Estimated by a model fitted to DFT

Q: What does surrogate r2SCAN+rVV10 give for Pd2Si(10-10)/Pt6Si5(001)?
A: The work of separation is 3.88 J/m².